Predictions of a model fitted to DFT (not calculations):

crystal, theory, remark, result
a-Sb8Te46Se46, ML-r2SCAN+rVV10, a learned potential made the glass, density 5.25 g/cm3
amorphous Ge29As12Se59, ML-r2SCAN+D3, a learned potential made the glass, energy of formation per atom -0.13 eV per atom